Estimates, from a fitted model

Columns: ML-estimated bulk modulus K [GPa]; ML-estimated formation enthalpy [eV/atom]; ML-estimated Debye temperature Θ_D [K]; ML-estimated room-temperature thermal conductivity [W/(cm K)]; ML-estimated shear modulus μ [GPa]
Na2Ni(WO4)2 is 89 -2.12 372 0.025 44.0
Ca0.5Yb0.5Fe2 is 82 -0.04 293 0.12 39.3
gallium monoiodide is 19.9 -0.43 155 0.011 11.1
orthorhombic LaMn0.45Ga0.55O3 (Pnma) is 161 -3.03 428 0.029 66
Co0.64Zn0.36Fe2O4 is 177 -1.67 523 0.063 61
Zn3Ge2 is 69 0.00 309 0.17 35.8
CaMn2Al2 is 64 -0.24 388 0.08 42.5
Ca0.909Ba0.101Sn1.01Fe0.01Si0.98O5 is 118 -2.84 501 0.031 57
AgCl0.8Br0.2 is 43.1 -0.62 153 0.0060 8.1
Sr2Dy6O11 is 134 -3.72 399 0.021 71
Ge0.32Pb0.68Se is 47.0 -0.43 174 0.0073 20.8
Y3MgSc3CO12 is 153 -3.55 547 0.028 66
Cs3Mn8Al22 is 63 -0.17 386 0.09 42.1
GeOs is 191 -0.11 282 0.061 71
SbS2 is 29.3 -0.25 218 0.020 17.9
Na3WI3N4 is 18.7 -0.55 162 0.014 8.9
Li2Al5CoH2Pd is 82 -0.40 472 0.30 49.3
SnPt2Se5 is 45.6 -0.45 197 0.032 24.7
LiRhF4 is 63 -2.27 386 0.034 32.0
V0.92Ta0.08 is 171 -0.06 347 0.18 44.1
Hf2Co is 115 -0.35 210 0.09 33.8
FPrSe is 93 -3.17 312 0.026 47.4
BeNa2GeO4 is 87 -2.36 542 0.050 46.8
GdAs4P12 is 46.9 -0.27 343 0.032 33.0
CrSbBr6 is 13.7 -0.79 143 0.0062 8.4
Ho0.2Dy0.8FeO3 is 183 -2.86 485 0.037 85
Cs2GeSe3 is 13.9 -1.07 123 0.0062 6.4
Ca(GaC)2 is 115 -0.20 556 0.14 90
Cu2GeMn is 110 -0.07 261 0.24 31.6
MnBrF is 36.9 -2.07 235 0.023 17.0
CoBO3 is 198 -1.95 741 0.23 123
K(FeBi3)4 is 49.5 0.03 146 0.025 19.8